Estimates for ideal, clean interfaces

crystal & functional & remark & result \\
\hline
Nb$_3$Sn (100) (Pm$\bar{3}$n)/LaRh$_2$ (100) (Fd$\bar{3}$m) stack & ML-predicted r2SCAN+rVV10 & - & work of interfacial separation 4.3 J m⁻² \\
ScS (100) (Fm$\bar{3}$m)/BaTe$_3$ (001) (P$\bar{4}$2$_1$m) stack & ML-predicted r2SCAN+rVV10 & this method failed a lab check: work of separation & work of interfacial separation 0.8 J m⁻² \\
P63mc CdSe(11-20) on Pnma YAlO3(001) & ML-predicted r2SCAN+rVV10 & - & work of interfacial separation 0.5 J m⁻² \\
Te (10$\bar{1}$0) (P3$_1$21)/AgAlS$_2$ (101) (I$\bar{4}$2d) stack & ML-predicted r2SCAN+rVV10 & - & work of interfacial separation 0.4 J m⁻² \\
C (0001) (P6$_3$/mmc)/Li$_3$P (10$\bar{1}$0) (P6$_3$/mmc) stack & ML-predicted r2SCAN+rVV10 & this method failed a lab check: work of separation & work of interfacial separation 0.3 J m⁻² \\
NbN (100) (Fm$\bar{3}$m)/Zr$_9$S$_2$ (001) (I4$_1$/amd) stack & ML-predicted r2SCAN+rVV10 & - & work of interfacial separation 3.2 J m⁻² \\
I-4 InPS4(100) on R-3m RbTbSe2(10-14) & ML-predicted r2SCAN+rVV10 & - & work of interfacial separation 0.3 J m⁻² \\
Mo$_3$Ga (100) (Pm$\bar{3}$n)/ScN (100) (Fm$\bar{3}$m) stack & ML-predicted r2SCAN+rVV10 & this method failed a lab check: work of separation & work of interfacial separation 2.1 J m⁻² \\
Ag2BaSnSe4(001) deposited on gadolinium niobate (010) & ML-predicted r2SCAN+rVV10 & - & work of interfacial separation 0.5 J m⁻² \\
XeF$_4$ (10$\bar{2}$) (P2$_1$/c)/Sr$_2$Ta$_2$O$_7$ (010) (Cmcm) stack & ML-predicted r2SCAN+rVV10 & - & work of interfacial separation 0.6 J m⁻² \\
Nb$_5$B$_6$ (010) (Cmmm)/Ca (110) (Fm$\bar{3}$m) stack & ML-predicted r2SCAN+rVV10 & - & work of interfacial separation 2.1 J m⁻² \\
LaPb$_3$ (110) (Pm$\bar{3}$m)/SrZrO$_3$ (110) (Pm$\bar{3}$m) stack & ML-predicted r2SCAN+rVV10 & this method failed a lab check: work of separation & work of interfacial separation 1.1 J m⁻² \\
AlN (10$\bar{1}$0) (P6$_3$mc)/BaBr$_2$ (101) (Pnma) stack & ML-predicted r2SCAN+rVV10 & - & work of interfacial separation 0.9 J m⁻² \\
Ti$_2$GaC (0001) (P6$_3$/mmc)/LaMg (110) (Pm$\bar{3}$m) stack & ML-predicted r2SCAN+rVV10 & - & work of interfacial separation 2.7 J m⁻² \\
TiN (001)–C40-structured TaSi$_2$ (11$\bar{2}$1) interface & ML-predicted r2SCAN+rVV10 & this method has passed no lab check, and failed one on pairs that react & work of separation (WoS) 2.4 J m⁻² \\
PdGa (100) (P2$_1$3)/HfSiS (001) (P4/nmm) stack & ML-predicted r2SCAN+rVV10 & - & work of interfacial separation 1 J m⁻² \\